Predictions of a model fitted to DFT for possibly hypothetical materials (not calculations).

| Compound | Symmetry | Method | Remark | Result |
|---|---|---|---|---|
| tungsten-aluminum-zirconium-boron metallic glass (58 at.% W, 20 at.% Al, 7 at.% Zr and 15 at.% B) | - | ML-DFT (r2SCAN) | a learned potential made the glass | formation energy E_f 0.11 eV/atom |
| TaAmO4 | C2/c | ML-r2SCAN and HSE06 | - | static dielectric constant κ 20.6 |